Estimates, from a fitted model

Columns: ML-estimated total thermal conductivity [W/(m K)]; ML-estimated polycrystalline bulk modulus [GPa]
Ho2Hf2S7: 1.05, 84
Rb2Ni3Se4: 1.55, 24.3
Cd2O: 13.5, 71
EuAu1.76Si1.8Cu0.2: 19.5, 97
KNaCuMgSb2: 1.34, 27.7
MnSi2 (P6_222, hexagonal): 10.6, 159
ordered Rb0.5Cs0.5Cl: 0.92, 17.1
SrCo2NiF8: 1.97, 75
TlSbS3: 0.77, 23.8
Sr5La2Sb6: 1.02, 43.4
BaPdSb: 13.5, 56
Sr4ScSO8: 1.52, 97
LaPS4: 1.62, 44.4
Ba0.68Sr0.32F2 (Fm-3m): 3.17, 59
AgInSe0.02Te1.98 (I-42d): 1.53, 34.9
Ca0.94Mg0.06F2: 6.2, 83
FeP3: 17.7, 144
K10Zn4Si4Te17: 0.73, 18.1
BaB4Se7: 1.63, 35.9
Mn3Zn13TeSe15: 3.24, 60
Tb0.32Ga1.68O3: 4.41, 173
Zr0.4Ti0.6CoSb: 13.0, 133
Na3Ni2SbO6: 4.31, 115
NaCr1.04Mn0.96O4: 3.46, 90